Machine-learning estimates for materials that may not exist (not calculations).

According to ML-r2SCAN, monoclinic HfNbNiP [P2<sub>1</sub>/m, monoclinic] has an elastic stiffness constant C<sub>12</sub> of 134 GPa.
According to ML-r2SCAN, rhombohedral NiRh<sub>3</sub>Si<sub>4</sub> [R3, rhombohedral] has an elastic stiffness constant C<sub>12</sub> of 160 GPa.
According to ML-r2SCAN, rhombohedral UGePPt<sub>2</sub> [R3m, rhombohedral] has an elastic stiffness constant C<sub>12</sub> of 107 GPa.
According to ML-r2SCAN+U, monoclinic BaMgCrF<sub>7</sub> [P2<sub>1</sub>/c, monoclinic] has an elastic stiffness constant C<sub>12</sub> of 44 GPa.
At the ML-r2SCAN level, orthorhombic Ta<sub>6</sub>NbSi [Cmmm, orthorhombic] shows an elastic stiffness constant C<sub>12</sub> of 164 GPa.
At the ML-r2SCAN level, orthorhombic HfGdAl [Cmmm, orthorhombic] shows an elastic stiffness constant C<sub>12</sub> of 51 GPa.
At the ML-r2SCAN level, PmSm7Rh7AuSe24 [F222] shows an elastic stiffness constant C<sub>12</sub> of 53 GPa.
According to ML-r2SCAN, orthorhombic NiIn<sub>3</sub> [Pmmn, orthorhombic] has an elastic stiffness constant C<sub>12</sub> of 51 GPa.
According to ML-r2SCAN, LaCu3Ga2 [Cmmm] has an elastic stiffness constant C<sub>12</sub> of 61 GPa.
At the ML-r2SCAN level, cubic InZn [Pm-3m, cubic] shows an elastic stiffness constant C<sub>12</sub> of 54 GPa.
According to ML-r2SCAN+rVV10, Ga3Se4 [Amm2] has an elastic stiffness constant C<sub>12</sub> of 17 GPa.
At the ML-r2SCAN level, MoNi [Cmmm] shows an elastic stiffness constant C<sub>12</sub> of 184 GPa.
According to ML-r2SCAN, tetragonal Mn<sub>6</sub>Al<sub>4</sub>Ge<sub>2</sub>MoPd<sub>2</sub> [I4mm, tetragonal] has an elastic stiffness constant C<sub>12</sub> of 73 GPa.
At the ML-r2SCAN level, Sc4VRh5 [P4/mmm] shows an elastic stiffness constant C<sub>12</sub> of 120 GPa.
According to ML-r2SCAN, tetragonal Ba<sub>2</sub>AgAu<sub>4</sub>B<sub>3</sub> [P-4m2, tetragonal] has an elastic stiffness constant C<sub>12</sub> of 50 GPa.
At the ML-r2SCAN level, hexagonal Ir<sub>2</sub>ZnCo [P6<sub>3</sub>/mmc, hexagonal] shows an elastic stiffness constant C<sub>12</sub> of 178 GPa.
At the ML-r2SCAN+U and HSE06 level, N2O2F3 [Cc] shows an elastic stiffness constant C<sub>12</sub> of 7 GPa.
At the ML-r2SCAN level, orthorhombic Mo<sub>2</sub>MgPd<sub>2</sub> [Immm, orthorhombic] shows an elastic stiffness constant C<sub>12</sub> of 144 GPa.
According to ML-r2SCAN, tetragonal Sr<sub>2</sub>AgSn<sub>3</sub> [I4mm, tetragonal] has an elastic stiffness constant C<sub>12</sub> of 30 GPa.
At the ML-r2SCAN+rVV10 level, monoclinic Al<sub>2</sub>SnSbF<sub>13</sub> [C2/m, monoclinic] shows an elastic stiffness constant C<sub>12</sub> of 38 GPa.
According to ML-r2SCAN, monoclinic Ca<sub>3</sub>PbV<sub>2</sub>O<sub>9</sub> [C2, monoclinic] has an elastic stiffness constant C<sub>12</sub> of 52 GPa.
At the ML-r2SCAN level, Ca2CrPd3Ge4 [P-4m2] shows an elastic stiffness constant C<sub>12</sub> of 62 GPa.
At the ML-r2SCAN+U+rVV10 level, NH4Ni(HCO2)Cl2 [C2/c] shows an elastic stiffness constant C<sub>12</sub> of 17 GPa.
At the ML-r2SCAN level, cubic Zr<sub>3</sub>Ni<sub>6</sub>Si<sub>2</sub> [Im-3m, cubic] shows an elastic stiffness constant C<sub>12</sub> of 128 GPa.